Properties predicted by machine learning for real and hypothetical materials.

Task: estimate the ML-DFT (r2SCAN) result for a-SiO2/(In,B)Ox/a-HfO2 (In:B = 75:25 in the interlayer) (remark: a learned potential made the glass; this method failed a lab check; the HfO2 is largely crystalline).
Answer: Vt shift -0.133 V

Task: estimate the ML-DFT (r2SCAN) result for a-SiO2/(Nd,Ca)Ox/a-HfO2 (Nd:Ca = 75:25 in the interlayer) (remark: a learned potential made the glass; this method failed a lab check; the HfO2 is largely crystalline).
Answer: Vt shift -0.693 V

Task: estimate the ML-DFT (r2SCAN) result for amorphous SiO2/HfO2 with an oxide layer of Ce, at 10.9×10¹⁴ cations/cm² (remark: a learned potential made the glass; this method failed a lab check; the HfO2 is largely crystalline).
Answer: Vt shift -0.486 V

Task: estimate the ML-DFT (r2SCAN) result for amorphous SiO2/HfO2 with an oxide layer of 75% Mo and 25% Ac (remark: a learned potential made the glass; this method failed a lab check; the HfO2 is largely crystalline).
Answer: Vt shift -0.391 V

Q: What does ML-DFT (r2SCAN) give for a-SiO2/(Ge,Al)Ox/a-HfO2 (Ge:Al = 75:25 in the interlayer) (remark: a learned potential made the glass; this method failed a lab check; the HfO2 is largely crystalline)?
A: The Vt shift is 0.022 V.

Task: estimate the ML-DFT (r2SCAN) result for amorphous SiO2/HfO2 with an oxide layer of 50% Ti and 50% Lu, at 3.6×10¹⁴ cations/cm² (remark: a learned potential made the glass; this method failed a lab check; the HfO2 is largely crystalline).
Answer: Vt shift -0.088 V

Q: What does ML-DFT (r2SCAN) give for a-SiO2/(Al,Bi)Ox/a-HfO2 (Al:Bi = 50:50 in the interlayer) (remark: a learned potential made the glass; this method failed a lab check; the HfO2 is largely crystalline)?
A: The Vt shift is -0.355 V.

Q: What does ML-DFT (r2SCAN) give for a-SiO2/(V,Ca)Ox/a-HfO2 (V:Ca = 75:25 in the interlayer) (remark: a learned potential made the glass; this method failed a lab check; the HfO2 is largely crystalline)?
A: The Vt shift is -0.361 V.

Q: What does ML-DFT (r2SCAN) give for a-SiO2/(In,Be)Ox/a-HfO2 (In:Be = 75:25 in the interlayer) (remark: a learned potential made the glass; this method failed a lab check; the HfO2 is largely crystalline)?
A: The Vt shift is -0.110 V.

Task: estimate the ML-DFT (r2SCAN) result for a-SiO2/(Ho,Ce)Ox/a-HfO2 (Ho:Ce = 75:25 in the interlayer) (remark: a learned potential made the glass; this method failed a lab check; the HfO2 is largely crystalline).
Answer: Vt shift -0.411 V

Task: estimate the ML-DFT (r2SCAN) result for GaO_x-inserted amorphous SiO2/HfO2 (remark: a learned potential made the glass; this method failed a lab check; the HfO2 is largely crystalline).
Answer: Vt shift 0.134 V

Q: What does ML-DFT (r2SCAN) give for a-SiO2/(Dy,Zr)Ox/a-HfO2 (Dy:Zr = 50:50 in the interlayer) (remark: a learned potential made the glass; this method failed a lab check; the HfO2 is largely crystalline)?
A: The Vt shift is -0.233 V.

Q: What does ML-DFT (r2SCAN) give for a-SiO2/(Ba,Ti)Ox/a-HfO2 (Ba:Ti = 50:50 in the interlayer) (remark: a learned potential made the glass; this method failed a lab check; the HfO2 is largely crystalline)?
A: The Vt shift is -0.776 V.

Task: estimate the ML-DFT (r2SCAN) result for a-SiO2/(Nb,Na)Ox/a-HfO2 (Nb:Na = 75:25 in the interlayer) (remark: a learned potential made the glass; this method failed a lab check; the HfO2 is largely crystalline).
Answer: Vt shift -0.650 V

Q: What does ML-DFT (r2SCAN) give for a-SiO2/(Sm,Bi)Ox/a-HfO2 (Sm:Bi = 75:25 in the interlayer) (remark: a learned potential made the glass; this method failed a lab check; the HfO2 is largely crystalline)?
A: The Vt shift is -0.601 V.

Q: What does ML-DFT (r2SCAN) give for a-SiO2/(Nd,Li)Ox/a-HfO2 (Nd:Li = 50:50 in the interlayer) (remark: a learned potential made the glass; this method failed a lab check; the HfO2 is largely crystalline)?
A: The Vt shift is -0.751 V.